Rough figures, taken from calculations and perturbed at random.

Method: approximate HSE06; property: metastable (0/-) charge transition level above the VBM; structure: Ga on Zn's site next to a vacancy of Zn in InGaZnO4 (P2/m, an ordered alloy); value: 0.8 eV.
Our approximate HSE06 estimate of the complex binding energy (neutral defects, energy released on pairing) for a vacancy–Ge defect pair (V$_{Si}$–Ge$_{Si}$) in alpha-quartz SiO$_2$ (P3$_2$21, No. 154) (remark: Ge_Si–v_Si can rearrange into a lower defect) is 0.72 eV.
What does approximate HSE06 give for the complex binding energy ((C$_{O}$-Sr$_{Zr}$)$^{2+}$ from C$_{O}^{4+}$ + Sr$_{Zr}^{2-}$, energy released on pairing) of a Sr–C defect pair (Sr$_{Zr}$–C$_{O}$) in monoclinic ZrO$_2$ (P2$_1$/c, No. 14) (remark: the host may rearrange around C_O(+4))? 2.45 eV.
Approximate PBE0 complex binding energy ((La$_{Zr}$-Nb$_{Zr}$)$^{+}$ from La$_{Zr}^{0}$ + Nb$_{Zr}^{+}$, energy released on pairing) for La on Zr's site next to Nb on Zr's site in monoclinic ZrO2 (P21/c): about -0.03 eV.
Within the approximate r2SCAN approximation, the dopant segregation energy (interface minus Si bulk) for the Si$_{0.5}$Ge$_{0.5}$/Si(111) heterojunction with Na incorporated interstitially at the interface (sheet concentration of 1.95×10¹⁴ atoms/cm²) (remark: the alloy is an ordered stand-in) takes the value about -0.29 eV.
Approximate HSE06 puts the complex binding energy (neutral defects, energy released on pairing) for a vacancy–C defect pair (V$_{O}$–C$_{O}$) in alpha-Al$_2$O$_3$ (R$\bar{3}$c, No. 167) at 0.85 eV.
